{"formula": "Hf(0001) on LaAlO3(11−20) (rhombohedral perovskite structure)", "xc": "ML-r2SCAN+rVV10 with HSE06 band edges", "electron barrier height [eV]": 0.96}
{"formula": "Ga(010) bonded to rhombohedral perovskite-structured LaAlO₃(11−20)", "xc": "ML-r2SCAN+rVV10 with HSE06 band edges", "electron barrier height [eV]": 1.45}
{"formula": "Ir(111) bonded to SiC(10−10) (4H type)", "xc": "ML-r2SCAN+rVV10 with HSE06 band edges", "electron barrier height [eV]": 1.94}
{"formula": "V(110) bonded to olivine-structured BeAl₂O₄(100)", "xc": "ML-r2SCAN+rVV10 with HSE06 band edges", "electron barrier height [eV]": 4.19}
{"formula": "CoAl(110) bonded to Ti-terminated orthorhombic perovskite-structured CaTiO₃(010)", "xc": "ML-r2SCAN+rVV10 with HSE06 band edges", "electron barrier height [eV]": 0.40}
{"formula": "Bi(0001) on Sr-ended SrHfO3(010) (orthorhombic perovskite structure)", "xc": "ML-r2SCAN+rVV10 with HSE06 band edges", "electron barrier height [eV]": 3.57}
{"formula": "W(110) on La2O3(0001) (A-type sesquioxide structure)", "xc": "ML-r2SCAN+rVV10 with HSE06 band edges", "electron barrier height [eV]": 1.45}
{"formula": "Tl(0001) bonded to delafossite-structured CuAlO₂(01−12)", "xc": "ML-r2SCAN+rVV10 with HSE06 band edges", "electron barrier height [eV]": 1.22}
{"formula": "Na(110) on YTaO4(010) (M′-fergusonite structure)", "xc": "ML-r2SCAN+rVV10 with HSE06 band edges", "electron barrier height [eV]": 0.49}
{"formula": "CuZn(110) bonded to rock salt-structured NaCl(110)", "xc": "ML-r2SCAN+rVV10 with HSE06 band edges", "electron barrier height [eV]": 2.98}
{"formula": "Tl(0001) on BaO-ended BaSnO3(001) (cubic perovskite structure)", "xc": "ML-r2SCAN+rVV10 with HSE06 band edges", "electron barrier height [eV]": -0.14}
{"formula": "Ag(111) bonded to rutile-structured MgF₂(100)", "xc": "ML-r2SCAN+rVV10 with HSE06 band edges", "electron barrier height [eV]": 2.40}
{"formula": "Ga(010) bonded to orthorhombic perovskite-structured LaScO₃(010)", "xc": "ML-r2SCAN+rVV10 with HSE06 band edges", "electron barrier height [eV]": 2.60}
{"formula": "V(110) bonded to Hf-terminated orthorhombic perovskite-structured SrHfO₃(101)", "xc": "ML-r2SCAN+rVV10 with HSE06 band edges", "electron barrier height [eV]": 1.75}
{"formula": "Tl(0001) bonded to Ti-terminated orthorhombic perovskite-structured CaTiO₃(010)", "xc": "ML-r2SCAN+rVV10 with HSE06 band edges", "electron barrier height [eV]": 0.30}
{"formula": "Co(0001) bonded to thortveitite-structured Y₂Si₂O₇(111)", "xc": "ML-r2SCAN+rVV10 with HSE06 band edges", "electron barrier height [eV]": 2.46}
{"formula": "Cr(110) bonded to spinel-structured ZnAl₂O₄(001)", "xc": "ML-r2SCAN+rVV10 with HSE06 band edges", "electron barrier height [eV]": 2.00}
{"formula": "La(001) bonded to wurtzite-structured AlN(11−20)", "xc": "ML-r2SCAN+rVV10 with HSE06 band edges", "electron barrier height [eV]": 2.39}
{"formula": "Cu₃Au(111) bonded to rutile-structured MgF₂(110)", "xc": "ML-r2SCAN+rVV10 with HSE06 band edges", "electron barrier height [eV]": 3.07}
{"formula": "Sb(0001) bonded to trigonal boria-structured B₂O₃(01−11)", "xc": "ML-r2SCAN+rVV10 with HSE06 band edges", "electron barrier height [eV]": 3.17}
{"formula": "CoAl(110) on BaF2(111) (fluorite structure)", "xc": "ML-r2SCAN+rVV10 with HSE06 band edges", "electron barrier height [eV]": 3.04}
{"formula": "Ni(001) on SrO(110) (rock salt structure)", "xc": "ML-r2SCAN+rVV10 with HSE06 band edges", "electron barrier height [eV]": 1.73}
{"formula": "V(110) bonded to scheelite-structured SrMoO₄(001)", "xc": "ML-r2SCAN+rVV10 with HSE06 band edges", "electron barrier height [eV]": 0.68}
{"formula": "Re(0001) bonded to β-NaFeO2-structured LiGaO₂(010)", "xc": "ML-r2SCAN+rVV10 with HSE06 band edges", "electron barrier height [eV]": 1.39}
{"formula": "Cd(0001) on YPO4(100) (zircon structure)", "xc": "ML-r2SCAN+rVV10 with HSE06 band edges", "electron barrier height [eV]": 3.16}
{"formula": "Ce(111) bonded to valentinite-structured Sb₂O₃(100)", "xc": "ML-r2SCAN+rVV10 with HSE06 band edges", "electron barrier height [eV]": 0.70}
{"formula": "Be(0001) on BaF2(110) (fluorite structure)", "xc": "ML-r2SCAN+rVV10 with HSE06 band edges", "electron barrier height [eV]": 4.06}
{"formula": "Re(0001) bonded to scheelite-structured SrMoO₄(001)", "xc": "ML-r2SCAN+rVV10 with HSE06 band edges", "electron barrier height [eV]": 0.97}
{"formula": "Ta(110) bonded to Ti-terminated orthorhombic perovskite-structured CaTiO₃(010)", "xc": "ML-r2SCAN+rVV10 with HSE06 band edges", "electron barrier height [eV]": 0.28}
{"formula": "Ga(010) bonded to In₂O₃(11−20) (corundum type)", "xc": "ML-r2SCAN+rVV10 with HSE06 band edges", "electron barrier height [eV]": -0.67}
{"formula": "Ni(001) bonded to rock salt-structured BaO(001)", "xc": "ML-r2SCAN+rVV10 with HSE06 band edges", "electron barrier height [eV]": 1.14}
{"formula": "Pt(111) bonded to C(111) (diamond type)", "xc": "ML-r2SCAN+rVV10 with HSE06 band edges", "electron barrier height [eV]": 3.94}